Surrogate-model predictions

- tetragonal PdHg(110) on a cubic cadmium fluoride (111) substrate: ML-predicted r2SCAN+rVV10 (remark: this method failed a lab check: work of separation) ideal work of separation (W_sep) 0.5 J/m²
- orthorhombic Ta₅B₆(010) on an orthorhombic palladium monogermanide (101) substrate: ML-predicted r2SCAN+rVV10 ideal work of separation (W_sep) 3.22 J/m²
- cubic TiRu(110) on an orthorhombic zinc monoantimonide (100) substrate: ML-predicted r2SCAN+rVV10 (remark: this method failed a lab check: work of separation) ideal work of separation (W_sep) 2.46 J/m²
- Os(0001) on LiGaO2(010) (β-NaFeO2 structure): ML-predicted r2SCAN+rVV10 (remark: this method failed a lab check: a work of adhesion's change between two substrates) separation work 1.61 J/m²
- tetragonal Nb₃Si(110) on a cubic LaPd₃(110) substrate: ML-predicted r2SCAN+rVV10 ideal work of separation (W_sep) 3.9 J/m²
- thortveitite-type indium disilicate (110) on an orthorhombic platinum tetrafluoride (010) substrate: ML-predicted r2SCAN+rVV10 ideal work of separation (W_sep) 0.42 J/m²
- CuAu-type NbIr(100) on an orthorhombic strontium stannate (001) substrate: ML-predicted r2SCAN+rVV10 (remark: this method failed a lab check: work of separation) ideal work of separation (W_sep) 3.47 J/m²
- P63/mmc Zn(0001) on P63/mmc Mo2GaC(10-10): ML-predicted r2SCAN+rVV10 ideal work of separation (W_sep) 1.77 J/m²